A fitted model's guesses.

1. VReTe2O12 [P21, monoclinic], neutral vacant rhenium site (Va_Re), Re-rich: ML-r²SCAN defect formation energy 11.58 eV
2. GdMnO3 (gadolinium manganite) [Pnma, orthorhombic], oxygen vacancy diffusion, path: the easiest: ML-r2SCAN+U on a learned potential's paths migration energy ΔEm 0.68 eV
3. amorphous Ag25Ga6Se69: ML-r2SCAN with HSE06's shift (remark: a learned potential made the glass; this method failed a lab check) predicted optical band gap Eg from the Tauc plot 0.76 eV
4. ZnTi3V2O6 [Pc]: ML-r²SCAN predicted bandgap 0.00 eV
5. Pm-3n Mo3Ga(100) on P41212 SiO2(100), fit 3: ML-r2SCAN+rVV10 (remark: this method failed a lab check) work of separation W_sep 2.98 J/m2
6. K9V3As3P2PtO16 [P-1, triclinic], vacant vanadium site (Va_V): ML-HSE06 (remark: further charges may be stable) trap level Et − Ev (0/+) 0.54 eV
7. Na2La2Ag15 [R-3m], (11-23) surface: ML-PBEsol specific surface energy 0.92 J/m2
8. K3YAc2Se6 [C2/m, monoclinic], (001)-oriented surface: ML-r2SCAN+rVV10 specific surface energy 0.52 J/m2
9. non-crystalline Sn0.61Ge0.39Ox: ML-r2SCAN+rVV10 (remark: a learned potential made the glass) ΔEf -1.69 eV per atom
10. LaPd2Al5 [Immm, orthorhombic]: ML-r²SCAN ρ(300 K) 12.5 micro-ohm cm
11. MgPu6S8 [Fm-3m], (100) surface: ML-RPBE ΔE_ads(CO) at the RPBE level -0.62 eV
12. Y14Ge7As2W4Se25S14 [P-1]: ML-r2SCAN+rVV10 heat of formation -1.37 eV per atom